RhTi15S32 [#160], neutral missing Rh atom (VRh), Rh-rich
functional: ML-DFT-r2SCAN
formation energy: 2.96 eV